Within ML-r²SCAN, the (110) surface of Cu2MgSnS4 [Pmn21] (from the bulk band edges) is found to have a conduction band minimum below the vacuum level of 4.43 eV. Within ML-r2SCAN+rVV10, the (101) surface of Be2SeS [I-42d] (from the bulk band edges) is found to have a conduction band minimum below the vacuum level of 3.50 eV. Ni₂MnTiTaS₂O₁₄ (100) [C2/c] (from the bulk band edges) was studied in ML-HSE06, where its conduction band minimum below the vacuum level equals 4.92 eV. Within ML-r2SCAN+U, Na₆SeO₄ (101̄0) [P6₃mc] (from the bulk band edges) is found to have a conduction band minimum below the vacuum level of 1.08 eV.